# A fitted model's guesses for materials that may not exist

We ran ML-r2SCAN+rVV10 shifted to the HSE06 gap on C3H8BeWO4 [P1] and found that its energy at which direct absorption first reaches 10 per micrometre is 4.54 eV.
When monoclinic VTa3SbP3O16 [P2_1] is calculated with ML-HSE06 hybrid DFT, the predicted smallest valence-to-conduction band separation at the same k-point is 1.64 eV.